Estimated by a model fitted to DFT

ML-r²SCAN+rVV10 gives TlI(010) [Cmcm] on top of GaN(10-10) [P6_3mc] an ideal work of separation (W_sep) of 0.79 J m-2.
ML-r²SCAN+rVV10 predicts that LaPb3(100) [Pm-3m] on top of MoN(10-10) [P6_3mc] has an ideal work of separation (W_sep) of 1.92 J m-2.
ML-r²SCAN+rVV10 predicts that CdP2(100) [Pna2_1] on top of ZnAs(100) [Pbca] has an ideal work of separation (W_sep) of 0.77 J m-2.
ML-r²SCAN+rVV10 predicts that MoP(10-10) [P-6m2] on top of HgI2(001) [P4_2/nmc] (remark: this method failed a lab check: work of separation) has an ideal work of separation (W_sep) of 0.39 J m-2.
ML-r²SCAN+rVV10 predicts that Ta2AlC(0001) [P6_3/mmc] on top of Bi2In4S9(001) [P2_1/m] (remark: this method failed a lab check: work of separation) has an ideal work of separation (W_sep) of 3.08 J m-2.
ML-r²SCAN+rVV10 predicts that TiRe(110) [Pm-3m] on top of LaFeO3(100) [Pnma] (remark: this method failed a lab check: work of separation) has an ideal work of separation (W_sep) of 2.92 J m-2.
ML-r²SCAN+rVV10 predicts that MnPt(001) [P4/mmm] on top of Bi(0001) [R-3m] has an ideal work of separation (W_sep) of 1.67 J m-2.
ML-r²SCAN+rVV10 predicts that Pm-3m YB6(110) on Pnma GdScO3(001) (remark: this method failed a lab check: work of separation) has an ideal work of separation (W_sep) of 2.46 J m-2.